Estimated by a model fitted to DFT

formula & theory & remark & result \\
\hline
Fm-3m VH2(110) on F-43m BN(110) & ML-r2SCAN+rVV10 & this method failed a lab check: work of separation & interface separation energy 1.67 J/m² \\
MoO$_{2}$(101) (P4$_{2}$/mnm) on top of NaScO$_{2}$(0001) (R$\bar{3}$m) & ML-r2SCAN+rVV10 & this method failed a lab check: work of separation & interface separation energy 0.69 J/m² \\
ScNi$_{2}$(111) (Fd$\bar{3}$m) on top of GaAs(111)B (F$\bar{4}$3m) & ML-r2SCAN+rVV10 & this method failed a lab check: work of separation & interface separation energy 2.75 J/m² \\
Ga(100) (Cmce) on top of V$_{2}$GaC(0001) (P6$_{3}$/mmc) & ML-r2SCAN+rVV10 & - & interface separation energy 3.81 J/m² \\
Cu(001)–Pt-terminated PtCoO$_{2}$(0001) (delafossite type) interface & ML-r2SCAN+rVV10 & this method has passed no lab check, and failed one on pairs that react & work of interfacial separation per unit area 5.06 J/m² \\
NaTmS$_{2}$(10$\bar{1}$4) (R$\bar{3}$m) on top of NaInS$_{2}$(10$\bar{1}$4) (R$\bar{3}$m) & ML-r2SCAN+rVV10 & - & interface separation energy 1.08 J/m² \\
Ac(110) (Fm$\bar{3}$m) on top of TiSi$_{2}$(010) (Fddd) & ML-r2SCAN+rVV10 & - & interface separation energy 2.3 J/m² \\
Pm-3m PrHg(111) on P6/mmm CoSn(20-21) & ML-r2SCAN+rVV10 & - & interface separation energy 2.38 J/m² \\
AlP(110) (F$\bar{4}$3m) on top of LaAlO$_{3}$(10$\bar{1}$4) (R$\bar{3}$c) & ML-r2SCAN+rVV10 & - & interface separation energy 2.38 J/m² \\
Pm-3m MgAu(110) on R-3m SrCN2(01-12) & ML-r2SCAN+rVV10 & this method failed a lab check: work of separation & interface separation energy 0.75 J/m² \\
TiTc(110) (Pm$\bar{3}$m) on top of La$_{2}$Zr$_{2}$O$_{7}$(110) (Fd$\bar{3}$m) & ML-r2SCAN+rVV10 & this method failed a lab check: work of separation & interface separation energy 1.32 J/m² \\
Ir$_{3}$Si(001) (I4/mcm) on top of BaF$_{2}$(111) (Fm$\bar{3}$m) & ML-r2SCAN+rVV10 & this method failed a lab check: work of separation & interface separation energy 0.66 J/m² \\
Sr(10$\bar{1}$0) (P6$_{3}$/mmc) on top of BaAgSb(0001) (P6$_{3}$/mmc) & ML-r2SCAN+rVV10 & this method failed a lab check: work of separation & interface separation energy 0.79 J/m² \\
CuAu(101)–HfSi$_{2}$(111) (C49 type) interface & ML-r2SCAN+rVV10 & this method has passed no lab check, and failed one on pairs that react & work of interfacial separation per unit area 2.51 J/m² \\
TaRu(110) (P4/mmm) on top of Ta$_{4}$N$_{5}$(100) (I4/m) & ML-r2SCAN+rVV10 & - & interface separation energy 4.1 J/m² \\
Au(001) on BaF2(111) (fluorite structure) & ML-r2SCAN+rVV10 & this method failed a lab check: a work of adhesion's change between two substrates & work of interfacial separation per unit area 0.49 J/m² \\
MoO$_{2}$(001) (P4$_{2}$/mnm) on top of Nb$_{5}$Ge$_{3}$(110) (I4/mcm) & ML-r2SCAN+rVV10 & - & interface separation energy 3.3 J/m² \\
PbTe(110) (Fm$\bar{3}$m) on top of SiGe(110) (F$\bar{4}$3m) & ML-r2SCAN+rVV10 & - & interface separation energy 1.01 J/m² \\
I4/mcm Cr5B3(112) on P4/mmm PdHg(110) & ML-r2SCAN+rVV10 & - & interface separation energy 2.95 J/m² \\
BaB$_{2}$O$_{4}$(11$\bar{2}$0) (R3c) on top of Cs$_{2}$O(0001) (R$\bar{3}$m) & ML-r2SCAN+rVV10 & - & interface separation energy 0.33 J/m² \\
ZrTe(10$\bar{1}$0) (P$\bar{6}$m2) on top of Nd(0001) (P6$_{3}$/mmc) & ML-r2SCAN+rVV10 & - & interface separation energy 1.63 J/m² \\
SrZn$_{2}$P$_{2}$(0001) (P$\bar{3}$m1) on top of SrMg$_{2}$Bi$_{2}$(0001) (P$\bar{3}$m1) & ML-r2SCAN+rVV10 & - & interface separation energy 0.93 J/m² \\
TiSi$_{2}$(001) (Cmcm) on top of NiGe(001) (Pnma) & ML-r2SCAN+rVV10 & - & interface separation energy 2.23 J/m² \\
Ti(0001) (P6$_{3}$/mmc) on top of ScAl$_{3}$N$_{4}$(010) (Cm) [wurtzite (11-20)] & ML-r2SCAN+rVV10 & this method failed a lab check: work of separation & interface separation energy 2.93 J/m² \\